Estimated by a model fitted to DFT

The K interstitial complexed with the Li interstitial (Kᵢ–Liᵢ) in baddeleyite-type HfO₂ was studied in estimated DFT-HSE06 (remark: shallow levels aren't counted), where its E(+2/0) - E_VBM equals 5.07 eV. Li substituting for Al complexed with the Ni interstitial (Li_Al–Niᵢ) in AlN was studied in ML-DFT-HSE06 (remark: shallow levels aren't counted), where its E(0/-1) - E_VBM equals 2.54 eV.